Within ML-r²SCAN, Ti2NiGe [P21/m] is found to have an estimated band gap of 0.0 eV. Within ML-HSE, MgMn2S2O7 [P-3] is found to have an electronic permittivity of 2.9.